Estimates, from a fitted model

# ML-estimated thermal conductivity κ [W/(m K)]; ML-estimated melting point [K]; ML-estimated atomic volume Ω [Å³/atom]; ML-estimated formation enthalpy [eV/at.]; ML-estimated bulk modulus B [GPa]
NaMn$_2$Sb$_2$O$_8$: 2.94, 1516, 11.63, -1.89, 141
Li0.98H0.02SbO3: 6.8, 1514, 10.73, -1.91, 105
YSn$_{12}$Mo$_4$: 3.02, 1367, 22.2, -0.15, 91
Rb$_2$SiAs$_2$: 1.35, 1020, 32.0, -0.54, 19.9
Nb$_2$MoSe$_4$: 1.81, 1653, 19.61, -0.88, 91
Re$_3$S$_4$Cl: 2.32, 1161, 21.0, -0.65, 26.1
Nd$_2$Ti$_2$SO$_6$: 2.54, 1966, 14.25, -3.39, 134
CeAlF$_2$: 6.5, 1457, 16.63, -3.07, 74